Rough figures, taken from calculations and perturbed at random

Task: estimate the approximate HSE06 result for a substitutional F impurity at the N site neighboring a substitutional P impurity at the N site in α-GaN.
Answer: E_bind for (F_N–P_N)× formed from F_N× + P_N× (energy released on pairing) 1.35 eV

Q: What does approximate HSE06 give for a substitutional Sn impurity at the Hf site neighboring an O interstitial in monoclinic HfO2?
A: The E_bind for neutral pair from neutral constituents (energy released on pairing) is -0.24 eV.